Machine-learning estimates, not calculations

Nb4N5(100)/Mo(110)
functional: ML-r2SCAN+rVV10
work of separation W_sep: 3.21 J/m²

NdZn(110)/RuO2(100)
functional: ML-r2SCAN+rVV10
work of separation W_sep: 4.15 J/m²

Fm-3m Co2FeAl(111) on I4/m Ti5Se4(100)
functional: ML-r2SCAN+rVV10
work of separation W_sep: 2.75 J/m²

Pm-3n Mo3Ge(100) on P-3m1 La2O2S(0001)
functional: ML-r2SCAN+rVV10
remark: this method failed a lab check: work of separation
work of separation W_sep: 1.45 J/m²

Zn(10-10)/Ca3SnO(110)
functional: ML-r2SCAN+rVV10
remark: this method failed a lab check: work of separation
work of separation W_sep: 1.28 J/m²

C2/m Ni3Sn4(20-1) on Pmmn TaNi3(010)
functional: ML-r2SCAN+rVV10
work of separation W_sep: 3.56 J/m²

I4/mcm Mo5Si3(110) on Pm-3n Mo3Ga(110)
functional: ML-r2SCAN+rVV10
work of separation W_sep: 5.24 J/m²

MgSb2O6(001)/ZnSe2(100)
functional: ML-r2SCAN+rVV10
work of separation W_sep: 1.28 J/m²

Immm Nb3B4(001) on P-43m Cu3TaTe4(110)
functional: ML-r2SCAN+rVV10
remark: this method failed a lab check: work of separation
work of separation W_sep: 2.15 J/m²

Ir(110)/MnAs(10-10)
functional: ML-r2SCAN+rVV10
work of separation W_sep: 3.85 J/m²

I4/mmm NbPd3(001) on P63/mcm Zr5Al3C(10-10)
functional: ML-r2SCAN+rVV10
work of separation W_sep: 4.41 J/m²

Ta5N6(0001)/TmAu(110)
functional: ML-r2SCAN+rVV10
work of separation W_sep: 2.51 J/m²